Rough figures, taken from calculations and perturbed at random

monoclinic ZrO2 (P21/c), Si_Zr-Ti_Zr complex | approximate HSE06 (remark: some electrons of Si_Zr–Ti_Zr(-3) may be the host's own; some electrons of Si_Zr(-2) may be the host's own) | binding energy (positive if they attract) (Si_Zr(-2) + Ti_Zr(-1) → Si_Zr–Ti_Zr(-3)): 0.1 eV
cassiterite (SnO2), Ga substituting for Sn | approximate HSE06 | ε(+1/0) referenced to the valence band edge: -0.07 eV
c-Si, Se_Si substitution paired with Te substituting for Si | approximate HSE06 | transition level above valence band (+2/+1): 0.85 eV
quartz (SiO2) (P3221), complex of P on the Si site and an extra, interstitial H atom | approximate HSE06 (remark: the host may rearrange around P_Si–H_i(-2)) | 0/-2 charge-state transition energy above the VBM: 7 eV
β-Ga2O3, Cl on O's site next to Si on Ga's site | approximate HSE06 (remark: at or just beyond a band edge in HSE06) | thermodynamic +2/0 level above the valence band: 3.92 eV
diamond, Cr atom at an interstitial site in charge state 0 | approximate r2SCAN (remark: At the highest saddle the closed shell isn't the lowest electronic state) | kinetic barrier to long-range diffusion (in all three dimensions): 3.28 eV
crystalline InGaZnO4, with Ga and Zn ordered in rows, V_Zn vacancy beside Li replacing a Zn atom | approximate HSE06 (remark: the host may rearrange around Li_Zn–v_Zn(0); the host may rearrange around v_Zn(+1); a lower state of v_Zn(+1) may be missing) | pair binding energy for a Fermi level at the valence band's top: -0.1 eV
hafnon (HfSiO4), La_Hf-Ti_Hf complex | approximate HSE06 | transition level for +1/0 relative to the VBM: 0.39 eV